| formula | symmetry | theory | result |
|---|---|---|---|
| ZnAu$_{4}$K$_{4}$ | I4/mmm | ML-r²SCAN | volume-normalised absorption cross-section of a small spherical particle in water over 400–700 nm 32.1 μm²/μm³ |
| InNp$_{2}$Ge$_{2}$ | P4/mbm | ML-r²SCAN | minimum Drude plasma frequency over polarization directions 2.14 eV |